Estimated by a model fitted to DFT

We ran surrogate HSE06 on the Ga_Zr-H_i complex in ZrSiO4 [I41/amd] and found that its binding energy for Ga_Zr(-1) + H_i(-1) → Ga_Zr–H_i(-2) is -0.05 eV.